These calculated values have been blurred a little, so none is exact.

Based on approximate r2SCAN, the rigid work of separation for a Re3Si gate electrode on Al2O3 (remark: a learned potential made the glass) is estimated at 1.46 J/m2.
The approximate r2SCAN+rVV10 with HSE06 band edges value of the band offset VBM(KPrS2) − VBM(Bi2O2Te) for the KPrS2(0001) (R-3m)/Bi2O2Te(112) (I4/mmm) heterointerface (remark: 4f levels left out) is about -0.76 eV.
The band offset VBM(Mg0.125Cd0.0625Zn0.8125O) − VBM(Mg0.0625Zn0.9375O) obtained with approximate HSE06 + SOC for Mg0.125Cd0.0625Zn0.8125O/Mg0.0625Zn0.9375O on Mg0.0625Zn0.9375O(0001) (remark: this method failed a lab check: barrier for holes) is -0.06 eV.
For the band offset CBM(La2O3) − CBM(Ge2Sb2Te5) of the La2O3(01-11) (P-3m1)/Ge2Sb2Te5(0001) (P-3m1) heterointerface, approximate r2SCAN+rVV10 with HSE06 band edges yields about 3.20 eV.
